Estimated by a model fitted to DFT

| formula | method | remark | W_sep [J m⁻²] |
|---|---|---|---|
| P-3m1 Zr5Te6(10-10)/Pnma PtSi(011) interface | surrogate r2SCAN+rVV10 | - | 1.41 |
| Pmmn Cu3Ge(001)/R-3 BiI3(01-12) interface | surrogate r2SCAN+rVV10 | this method failed a lab check: work of separation | 0.76 |
| C2/c LaNbO4(110)/P43212 ZnP2(001) interface | surrogate r2SCAN+rVV10 | - | 0.69 |
| Fm-3m InTe(100)/Pm-3m HoHg(111) interface | surrogate r2SCAN+rVV10 | - | 2.06 |
| Pm-3m LuMg(111) on C2/m ZnV2O6(10-1) | surrogate r2SCAN+rVV10 | this method failed a lab check: work of separation | 4.09 |
| P6/mmm YSi2(10-11)/R-3m NaHF2(11-20) interface | surrogate r2SCAN+rVV10 | this method failed a lab check: work of separation | 0.67 |
| P63/mmc Nb2AlC(0001)/P6/mmm YGa2(11-20) interface | surrogate r2SCAN+rVV10 | - | 3.64 |
| R-3m KErS2(0001)/P-3m1 Li2CeP2(0001) interface | surrogate r2SCAN+rVV10 | - | 0.61 |
| I-4 Cu2ZnSnS4(001)/Pnma NaMgF3(101) interface | surrogate r2SCAN+rVV10 | - | 0.76 |
| P63/mmc La(0001)/R-3m RbHoSe2(0001) interface | surrogate r2SCAN+rVV10 | this method failed a lab check: work of separation | 0.66 |
| I4/mmm NbGa3(001)/Cc Cu2SnS3(010) interface | surrogate r2SCAN+rVV10 | this method failed a lab check: work of separation | 1.53 |
| Pmmn Cu3Sn(100) on P212121 BaSiO3(001) | surrogate r2SCAN+rVV10 | this method failed a lab check: work of separation | 0.74 |